ZrCu5 on 6H-SiC(0001) | ML-DFT-r2SCAN | interfacial energy γ: 1.4 J/m^2
Ga₈PAs₇ (F4̄3m) | ML-r2SCAN+rVV10, quasi-harmonic to first order | r2SCAN-calculated average linear thermal expansivity at T = 300 K: 6 ppm/K
C12H8ClNO5S (P-1) | ML-r2SCAN+rVV10 | electron effective mass m*: 8 mₑ
HePt₃Al₂O₆ (I4/mmm) | ML-DFT-HSE06 | estimated bandgap energy: 1.1 eV
Tm (0001) (P6₃/mmc)/Ba₂ZrO₄ (001) (I4/mmm) | ML-r2SCAN+rVV10 with HSE06 band edges (remark: this method failed a lab check; 4f levels left out) | Schottky barrier height for electrons: 0.2 eV
Td-MoTe₂/ML WSi₂N₄ | ML-r2SCAN+rVV10 with HSE06 band edges (remark: this method failed a lab check) | Schottky barrier height for electrons: 1.7 eV
Ag₀.₅K₀.₅TaO₃/YScO₃ heterojunction, pseudomorphic on La₀.₅Bi₀.₅Al₀.₅Sc₀.₅O₃(001) | an ML model of a dielectric-dependent hybrid + spin-orbit coupling (remark: this method failed a lab check) | hole barrier from K₀.₅Ag₀.₅TaO₃ into YScO₃: 0.4 eV
divanadium nitride (I4₁/amd) | ML-DFT-r2SCAN | mean linear CTE at 300 K: 5 ppm/K
Mo₂B₃(112̄3) (R3̄c) | ML-DFT-r2SCAN | workfunction: 4.7 eV
Nb₄CsBr₁₁ (Pmma), point defect Hᵢ, in the growth that favours it most | ML-r2SCAN+rVV10 with HSE06 band edges (remark: further charges may be stable) | ΔHf (EF = E_VBM + Eg/2): 1.1 eV
C11H14O3 (P1) | ML-r2SCAN+rVV10 | electron effective mass m*: 7 mₑ
W₃Ag₃₀Ta₂Mg₅ (P4̄3m) | ML-DFT-r2SCAN | formation energy from the elements: 0.1 eV/atom
V₄Ti₂O₁₃ (C2/m) | ML-DFT-r2SCAN | estimated bandgap energy: 0.0 eV
In₀.₃₇₅Al₀.₄₃₇₅Ga₀.₁₈₇₅As₀.₃₁₂₅P₀.₆₈₇₅/In₀.₃₇₅Al₀.₆₂₅As₀.₇₅Sb₀.₂₅ heterojunction, pseudomorphic on In₀.₈₇₅Al₀.₁₂₅P(001) | ML-HSE06 + spin-orbit coupling (remark: this method failed a lab check) | hole barrier from In₀.₃₇₅Al₀.₄₃₇₅Ga₀.₁₈₇₅As₀.₃₁₂₅P₀.₆₈₇₅ into In₀.₃₇₅Al₀.₆₂₅As₀.₇₅Sb₀.₂₅: -0.5 eV
GaY₃Te₆(310) (Cmc2₁) | ML-DFT-r2SCAN | surface formation energy: 0.4 J/m^2
crystalline NbZrC2 on amorphous Al2O3 with 2 O/nm² between them | ML-DFT-r2SCAN (remark: a learned potential made the glass; this method failed a lab check) | effective work function: 5.3 eV